Sr2ZrO4 in P41 | ML-r²SCAN+U | formation energy: -3.44 eV atom⁻¹
a-Si27.4B5.5Y4.7Zr1.6O36.5N24.4 | ML-r²SCAN (remark: a learned potential made the glass) | static relative permittivity: 7.7
Sc in Fm-3m, Ir as a dilute alloying solute | ML-r²SCAN | enthalpy of solution from the pure element: -1.87 eV
Sn3(AuF4)F5 in P21/c | ML-r²SCAN+rVV10 | CBM effective mass: 3.5 mₑ
CaCoP2O7 in C2/m | ML-HSE06 | high-frequency dielectric constant: 2.83
Zr5Ti2Mo3O23 in C2/c | ML-r²SCAN (remark: without LO-TO splitting) | top zone-centre optical mode: 915 cm^-1
amorphous Ge33In14S34Se19 | ML-r²SCAN+rVV10 (remark: a learned potential made the glass) | ΔEf: -0.28 eV atom⁻¹
a-AsSeS (atomic ratio As:Se:S = 10:34:56) | ML-r²SCAN+rVV10 (remark: a learned potential made the glass) | mass density ρm: 3.02 g cm⁻³
a-Si15.2B8.1Al7.8La5.9O63 | ML-r²SCAN+rVV10 (remark: a learned potential made the glass) | mass density ρm: 3.15 g cm⁻³
a-Sn23Si10.3O66.7 | ML-r²SCAN with HSE06's shift (remark: a learned potential made the glass; this method failed a lab check) | predicted E_Tauc: 2.93 eV
Zn17Al15 in Fm-3m | ML-r²SCAN | predicted bandgap energy: 0.00 eV
Ga(010) on PbF2(111) (fluorite structure) | ML-r²SCAN+rVV10 (remark: this method failed a lab check) | ideal work of separation: 0.53 J/m^2